Surrogate-model predictions

| formula | symmetry | case | functional | migration barrier [eV] |
|---|---|---|---|---|
| monoclinic hafnium dioxide | P2_1/c | P_i diffusion, q = +1 | ML-DFT-HSE06 | 2.33 |